Estimates for ideal, clean interfaces

formula & method & remark & ideal work of separation (W$_{sep}$) [J/m²] \\
\hline
hexagonal Nb$_3$Se$_4$(11$\bar{2}$0)/orthorhombic TlI(001) stack & estimated r²SCAN+rVV10 & this method failed a lab check: work of separation & 0.53 \\
Fd-3m LaNi2(110) on Cmc21 Si2N2O(110) & estimated r²SCAN+rVV10 & this method failed a lab check: work of separation & 2.86 \\